At the ML-r2SCAN+rVV10 with HSE06 band edges level, the Ti(10-10)/1L-MoSSe (S side down) junction (remark: this method failed a lab check) shows a Schottky barrier to the conduction band of 1.07 eV. According to ML-r2SCAN+rVV10, a-Si0.8Zr0.2O0.43N1.05 (remark: a learned potential made the glass) has an E of 180 GPa. According to ML-r2SCAN+rVV10, ordered Cs0.5K0.5CuS [P2_1/m] has a CBM effective mass of 0.52 mₑ. According to ML-r2SCAN with HSE06's shift, a-Si56As44 (remark: a learned potential made the glass; this method failed a lab check) has an estimated Tauc gap energy ET of 1.35 eV. At the ML-RPBE level, a (001) slab of Ge4Se3O [P-1] shows an E_ads of CH3 (RPBE) of 1.49 eV. At the ML-r2SCAN+rVV10 level, a neutral S monovacancy (V(S)) in Sr3Hf2Si2S [I-42m] (S-rich) shows a formation energy E_f of 5.22 eV. At the ML-r2SCAN+rVV10 level, Rb2K2HgAs2 [R-3m] shows a mh of 2.50 mₑ. At the ML-r2SCAN level, a dilute Ru impurity in Sn [Fd-3m] shows an enthalpy of dissolution of the solute from its elemental form of 2.07 eV. According to ML-r2SCAN with HSE06's shift, a-SiO2-P2O5-Al2O3 (molar ratio 86.4:9.7:4) (remark: a learned potential made the glass; this method failed a lab check) has an estimated Tauc gap energy ET of 7.69 eV. At the ML-r2SCAN+rVV10 level, a-Ga2O3–WO3–GeO2–ZnO (27.4 mol% Ga2O3, 34.4 mol% WO3, 26.8 mol% GeO2, 11.5 mol% ZnO) (remark: a learned potential made the glass) shows a mass density of 5.10 g/cm³. At the ML-r2SCAN level, Ba3Al2(PO4)4 [P-1] shows a static dielectric constant ε0 of 9.0. According to ML-r2SCAN, a neutral Si monovacancy (V(Si)) in Sc3MnGa3Si2 [P-62m] (Si-rich) has a formation energy E_f of 1.84 eV. According to ML-HSE06 with spin-orbit coupling where it matters, averaged at 300 K, over all directions, Ga2SiO5 [P-1] (carriers: both) has a ⟨mh*⟩ (HSE06) of 3.4 mₑ. At the ML-r2SCAN and r2SCAN+rVV10 level, PtTa2O6F2 [P-3] shows an ion-clamped dielectric constant of 4.51. At the ML-r2SCAN level, ZnBe3Se4 [R3m] shows an incompressibility of 75 GPa. According to ML-r2SCAN, amorphous SiO2/HfO2 with an oxide layer of 50% Li and 50% Rb (remark: a learned potential made the glass; this method failed a lab check; the HfO2 is largely crystalline) has a threshold-voltage change (ΔVTH) of -1.609 V. According to ML-r2SCAN, Mn3Zn2PdP3 [Amm2] has an ωp of 2.02 eV. At the ML-r2SCAN level, Ag and Mg on each other's sites in MgAgZn3 [P21/m] (charge: 0) shows a formation energy of a close antisite pair of 0.08 eV. According to ML-r2SCAN, copper containing dissolved antimony at 800 kelvin has a grain boundary segregation free energy of -0.71 eV. According to ML-HSE06, Ba2Mg2Sb2O [P63/mmc] has an ion-clamped dielectric constant of 7.78. At the ML model of a dielectric-dependent hybrid with spin–orbit coupling level, the PbTiO3/Ba0.5Sr0.5TiO3 heterojunction, coherently strained to (001)-oriented Ba0.5Pb0.5Hf0.25Sn0.75O3 (remark: this method failed a lab check) shows a CBM of the second layer relative to the first layer of 0.06 eV. At the ML-r2SCAN level, a (0001) slab of RaRuO3 [R-3] (from the bulk band edges) shows an IP of 1.83 eV. According to ML-r2SCAN+rVV10, HoRh(110) grown on Ba2TiO4(010) (remark: this method failed a lab check) has a work of interfacial separation of 1.06 J m⁻². At the ML-HSE06 level, a N antisite on the Zn site (N(Zn)) in BaZn(CN2)2 [I-42d] (remark: further charges may be stable) shows an acceptor ionization energy (-1/0) of 1.80 eV. At the ML-r2SCAN with HSE06's shift level, amorphous Si26Te55Se19 (remark: a learned potential made the glass; this method failed a lab check) shows an estimated Tauc gap energy ET of 1.12 eV. At the ML-HSE06 with spin–orbit coupling level, the In0.125Al0.875As0.5Sb0.5/In0.0625Al0.0625Ga0.875Sb heterojunction, coherently strained to (001)-oriented InP (remark: this method failed a lab check) shows a CBM of the second layer relative to the first layer of -0.05 eV. According to ML-r2SCAN+rVV10, the Au(100)/1L-MoTe2 junction has an unrelaxed interfacial cleavage energy of 0.86 J m⁻². At the ML-r2SCAN with hybrid band edges level, amorphous Si0.6Ga0.4O1.1N0.47 on 4H-SiC (remark: a learned potential made the glass; this method failed a lab check) shows an electron barrier height of 0.84 eV. According to an ML model of a dielectric-dependent hybrid with spin–orbit coupling, the LaAl0.5Sc0.5O3/CaHfO3 heterojunction, coherently strained to (001)-oriented K0.5Ag0.5SbO3 (remark: this method failed a lab check) has a VBM of the first layer relative to the second layer of 0.42 eV. According to ML-r2SCAN, a (301) slab of CuMg4AlTe6 [C222] has an E_ads(O) from r2SCAN of 0.02 eV. At the ML-r2SCAN+rVV10 level, Ni2AuC5N7 [Cmcm] shows a mh of 1.85 mₑ. According to ML-r2SCAN+U+rVV10, ZnC2O4·3H2O [Pcca] has an estimated energy gap of 4.13 eV.